| crystal | symmetry | case | functional | remark | result |
|---|---|---|---|---|---|
| Ba6AlN5 | P63/mcm | - | ML-HSE06 | - | estimated band gap 1.04 eV |
| amorphous Mg67La18Ni15 oxynitride with 72% N | - | - | ML-r2SCAN+rVV10 | a learned potential made the glass | density 4.14 g/cm³ |
| thulium tantalate (TmTaO4) | C2/c | at a temperature of 300 K | ML-r2SCAN | - | isotopically pure lattice thermal conductivity 6.0 W/(m K) |
| MoS2 (0001) (P6_3/mmc) with a BaSiF6 (11-20) (R-3m) overlayer | - | - | ML-r2SCAN+rVV10 with HSE06 band edges | - | valence offset (film less substrate) -4.70 eV |
| amorphous ZrO2-BaO-GeO2-Nb2O5 (molar ratio 37.7:30.4:27.2:4.7) | - | - | ML-r2SCAN with HSE06's shift | a learned potential made the glass; this method failed a lab check | estimated Tauc gap 4.99 eV |
| amorphous La2O3-Nb2O5-Ga2O3 (molar ratio 60:23:17) | - | - | ML-r2SCAN+rVV10 | a learned potential made the glass | density 5.79 g/cm³ |
| Ag4SbPd4Se5 | P2_1 | - | ML-r2SCAN | - | mean linear thermal expansion at 300 K 13.8 ppm/K |
| La2SiMoO8 | I-4 | - | ML-HSE06 | - | estimated band gap 4.05 eV |
| Sc5Sn3 deposited on N-terminated diamond (110) | - | - | ML-r2SCAN | - | interface energy 4.16 J/m² |
| Y5Ru2Cu | I4/mcm | - | ML-r2SCAN | - | plasma frequency 2.30 eV |
| calcium titanate (CaTiO3) | Cmcm | temperature: 300 | ML-r2SCAN | - | mean lattice thermal conductivity with one isotope of each element at 300 K by the Boltzmann equation in r2SCAN 6.0 W/(m K) |
| Sc2MoO6 | C2 | - | ML-r2SCAN | - | hole mass 3.3 m_e |
| CoSi2 (110)/1L-MoTe2 junction | - | - | ML-r2SCAN+rVV10 | - | unrelaxed work of separation 0.82 J/m² |
| AgBa6S5 (130) | Cmcm | - | ML-r2SCAN+rVV10 | - | work function 1.90 eV |
| β-zirconium nitride bromide | - | vanadium on the zirconium site | ML-r2SCAN+rVV10 with HSE06 band edges | further charges may be stable | transition level above valence band (+1/0) 1.40 eV |
| silicon in cobalt at 450 K | - | - | ML-r2SCAN | - | free energy of segregation to grain boundaries -0.30 eV |
| Mg4SrO5 | C2/m | Li_Sr center, under the most favorable growth conditions for the defect | ML-r2SCAN with HSE06 band edges | further charges may be stable | formation energy with Fermi level in mid gap -1.13 eV |
| Ni2TlTe3 | P-3m1 | tellurium vacancy diffusion, path: the easiest | ML-r2SCAN+rVV10 on a learned potential's paths | - | migration barrier 1.10 eV |
| TaAlSrO5 | C2/c | Mo_Ta center, under the most favorable growth conditions for the defect | ML-r2SCAN with HSE06 band edges | further charges may be stable | formation energy with Fermi level in mid gap 0.17 eV |
| PaMn2Tl3S6 | C2/m | - | ML-r2SCAN | - | electron effective mass 6.1 electron masses |
| VTe2/1L-MoSi2N4 junction | - | - | ML-r2SCAN+rVV10 with HSE06 band edges | this method failed a lab check | electron barrier 1.12 eV |
| Cs4H2ClF | Imma | Se_F center | ML-r2SCAN+rVV10 with HSE06 band edges | further charges may be stable | transition level above valence band (0/-1) 1.82 eV |
| Tm on AlN(0001) | - | - | ML-r2SCAN with HSE06 band edges | this method failed a lab check; 4f levels left out | electron barrier 2.19 eV |
| Ra3AsN (100) | Pnma | - | ML-r2SCAN | - | ionization energy 1.75 eV |
| CaPtS3O12 | R3c | - | ML-r2SCAN | - | electronic permittivity 3.09 |
| Cu6H14Au2Te | P-1 | - | ML-r2SCAN+rVV10 | - | hole mass 1.06 m_e |
| Y4As2Se3 | Cmcm | - | ML-r2SCAN+rVV10 | - | formation energy -2.01 eV per atom |
| AlN | P63mc | Ni on Al's site | ML-PBE0 | further charges may be stable | transition level above valence band (0/-1) 2.32 eV |
| Se in Cu at 400 K | - | - | ML-r2SCAN | - | free energy of segregation to grain boundaries -0.86 eV |
| Zn0.0625Mg0.9375S0.875Se0.125/Al0.1875Ga0.8125As on GaAs(001) | - | - | ML-HSE06 + SOC | this method failed a lab check | hole barrier from the first layer into the second -2.21 eV |
| MnF2 | Fm-3m | (110) surface, from the bulk band edges | ML-HSE06 | - | ionization energy 7.23 eV |
| amorphous Se34Ge31Sb22Si13 | - | - | ML-r2SCAN+D3 | a learned potential made the glass | formation energy -0.06 eV/atom |